ML-r2SCAN+rVV10 with HSE06 band edges gives the germanium dioxide (10-11) (P3_121)/sodium chloride (100) (Fm-3m) heterointerface a valence offset (film less substrate) of -1.03 eV.
ML-r2SCAN+rVV10 predicts that melt-quenched amorphous SiO2-Al2O3-B2O3 (molar ratio 71:25.2:3.9) (remark: a learned potential made the glass) has a density of 2.43 g/cm³.
ML-r²SCAN gives a-Ti69B17W14 (remark: a learned potential made the glass) a formation energy of -0.05 eV/atom.
ML-r²SCAN predicts that Y2ZnTiO6 (yttrium zinc titanium oxide) (space group P2_1/c, #14) has an estimated band gap of 3.49 eV.
ML-HSE predicts that ScAl7N8 (scandium aluminum nitride) (space group P2_1/c, #14) has an electronic permittivity of 4.40.
ML-r2SCAN+rVV10 gives the indium niobate (010) (P2/c)/calcium cyanamide (01-12) (R-3m) interface (remark: this method failed a lab check) a work of separation of 1.02 J/m².
an ML model of a dielectric-dependent hybrid with spin–orbit coupling predicts that the KxNa1−xSbO3 (x = 0.5)/SrSnxTi1−xO3 (x = 0.75) heterojunction, (001) orientation, at the in-plane lattice constant of SrTiO3 (remark: this method failed a lab check) has a hole barrier from the first layer into the second of -0.30 eV.
ML-r²SCAN gives CaAgGe (space group C2/m) a plasma frequency of 3.73 eV.